Properties predicted by machine learning for possibly hypothetical materials.

| formula | symmetry | theory | result |
|---|---|---|---|
| Ca2Sr6Mg | Immm, #71 | ML-r²SCAN | density 2.3 g cm⁻³ |
| Ga12Ge3Pd4Pt2 | C2/m | ML-r²SCAN | universal anisotropy index A^U 1.2 |
| La2ZnO4 | P-1, #2 | ML-r²SCAN | magnetic moment 0.00 μB/atom |
| In2GeSe4 | C2/c, #15 | ML-r²SCAN | Pugh's ratio B/G 2.1 |